crystal & space group & method & direct absorption at 589 nm [per μm] \\
\hline
trigonal SbCr(PO$_4$)$_2$ & P$\bar{3}$m1 & ML-r2SCAN+U shifted to the HSE06 gap & 0.0 \\
monoclinic potassium lithium scandium sulfide (K$_2$Li$_2$ScS$_4$) & C2/m & ML-r2SCAN shifted to the HSE06 gap & 0.1 \\